Source of all values: a machine-learned model estimating the named method's output, not calculations or measurements. Some random noise has been added.

Estimated HSE06 pairing energy for neutral defects (energy released on pairing) for Pd at the Al position complexed with interstitial Hf in alpha-alumina (R-3c): 6.6 eV.
Based on estimated HSE06, the pairing energy (neutral pair from neutral constituents, positive means attraction) for the P_{Te}–Re_{Zn} pair in zinc-blende ZnTe is estimated at 2.3 eV.
The predicted separation energy per unit area (after relaxation, impurity kept on the side that minimizes the energy) for the Ru (0001)/molybdite-type MoO3 (100) stack with 8.7 atoms of nitrogen per square nanometre between the layers (remark: not checked against measurements), using estimated r2SCAN, is 0.0 J m⁻².
Estimated HSE06 predicts the attachment energy (one extra neutral interstitial joining a neutral cluster, positive if bound) for an extra cobalt atom between lattice sites trapped by a dopant-vacancy complex of composition S3V in silicon to be about 1.6 eV.
